Estimates, from a fitted model

Columns: ML-estimated E_g [eV]; ML-estimated static dielectric constant; ML-estimated total thermal conductivity [W/(cm K)]; ML-estimated melting point [K]
Fe2Bi3Te7I, 0.23 40.2 0.008 921
SrZn(OF)4·F2O, 2.8 5.3 0.011 570
AsF3, 6.2 8.4 0.013 299
Cs1.92Rb0.08ZrCl4Br2, 4.0 8.0 0.0053 995
Ag2CdGe0.1Sn0.9Se4, 1.1 11.0 0.0070 1069
Sr2.92Ba0.08Sb2O6, 3.3 10.3 0.016 1444
Eu0.96Te0.04Lu2Se4, 1.7 14.3 0.012 1820
I4NRe, 1.3 8.1 0.012 579
Ca2InSbSe5, 1.8 26.5 0.0076 1167
Mg0.65Fe0.35GeS2, 1.3 20.7 0.011 1118
K3In3Ge7O12Se8, 2.7 8.3 0.016 1005
Cs2ZnSi3S8, 4.2 6.9 0.009 1023
Mg0.782Mn0.138Ga2O4, 4.4 10.5 0.08 1971
Ag3As6Ir5W4S31, 1.4 14.2 0.015 1043
Rb5AlO4, 3.4 9.7 0.011 1119
Mg3(SI)2 (space group No. 74), 4.1 9.3 0.017 1202